Output of a DFT surrogate for materials that may not exist

formula  symmetry  method  birefringence at long wavelengths
AlFe(NO)(CN)$_{5}$  P1  ML-r²SCAN shifted to the HSE06 gap  0.16
PbFe(PO4)F2  P21/c  ML-r²SCAN+U shifted to the HSE06 gap  0.04
MnMoCl$_{6}$  R$\bar{3}$  ML-r²SCAN+U shifted to the HSE06 gap  0.09
C24H26WO4  P-1  ML-r²SCAN+rVV10 shifted to the HSE06 gap  0.19
GeH$_{18}$C$_{17}$  Cc  ML-r²SCAN+rVV10 shifted to the HSE06 gap  0.10
C$_{18}$H$_{15}$BrO$_{3}$  P2$_{1}$  ML-r²SCAN+rVV10 shifted to the HSE06 gap  0.24
Sr$_{2}$GdS$_{4}$  P1  ML-r²SCAN+rVV10 shifted to the HSE06 gap  0.14
GdGaO$_{3}$ (gadolinium orthogallate)  R$\bar{3}$c  ML-r²SCAN shifted to the HSE06 gap  0.06